To the reader: each result here is what a machine-learned model estimates the named functional would give, not a calculation or measurement. Some random noise has been added.

Q: What is the surrogate r²SCAN+rVV10 relaxed separation work (lower of the values for leaving the impurity on the film or on the substrate) for Cu (001) on Mo₂N (001) (anti-anatase type) with hydrogen at 0.38 monolayer coverage trapped beneath the film (remark: this method has passed no lab check, and failed one on pairs that react)? A: 2.50 J/m^2.
The surrogate r²SCAN functional places the interfacial work of separation (both surfaces relaxed, impurity retained by the one that binds it more strongly) for the Ga (010)/WSi₂ (101) (molybdenum disilicide type) boundary decorated with an amount of sulfur equivalent to 0.38 ML (remark: not checked against measurements) at 1.2 J/m^2.
Surrogate r²SCAN puts the separation energy per unit area (after relaxation, impurity kept on the side that minimizes the energy) for WO₃ (010) (monoclinic tungsten trioxide type) coated with Re (0001), with aluminum at 9.0 atoms per nm² at the boundary (remark: not checked against measurements) at about 1.8 J/m^2.
If you need the work of separation (relaxed, with the impurity staying on whichever surface gives the lower energy) for the NiAl (110)/MgF₂ (100) (rutile type) junction incorporating manganese at an areal density of 3.6 nm^-2 (remark: this method failed a lab check: a work of adhesion's change between two substrates), surrogate r²SCAN+rVV10 gives 0.8 J/m^2.
As for the Ta (110)/Al₂O₃ (100) (β-gallia structure) boundary decorated with 1 ML of sulfur (remark: not checked against measurements), the relaxed work of separation (cost per unit area of detaching the film, with the impurity on the more favourable face) with surrogate r²SCAN comes out at 0.28 J/m^2.
Result for a layer of Ir (111) on a substrate of CaWO₄ (001) (scheelite type) with boron at an areal density of 11.0 nm^-2 sandwiched between them (remark: not checked against measurements), surrogate r²SCAN level, relaxed separation work (lower of the values for leaving the impurity on the film or on the substrate): 1.0 J/m^2.
In the surrogate r²SCAN description of the CuPd (110)/HfO₂ (101) (tetragonal zirconia structure) stack with sulfur at a coverage of 0.86 ML between the layers (remark: not checked against measurements), the work of separation after relaxation is 0.3 J/m^2.
Question: For Bi (0001)/MoSi₂ (110) (molybdenum disilicide type) with magnesium at 10.5 atoms per nm² between film and substrate (remark: this method has passed no lab check, and failed one on pairs that react), what is the relaxed work of separation in surrogate r²SCAN+rVV10? Answer: 0.93 J/m^2.
The short answer is that the surrogate r²SCAN interfacial work of separation for Sn (100) on VN (001) (rock salt type) with carbon at a dose of 6.6e14 cm^-2 where the two meet (remark: not checked against measurements) is 0.5 J/m^2.
With the surrogate r²SCAN functional, the relaxed film-substrate work of separation for a layer of Ag (111) on a substrate of SiO₂ (001) (α-cristobalite structure) with 0.20 ML of chlorine sandwiched between them (remark: not checked against measurements) works out to 1.29 J/m^2.
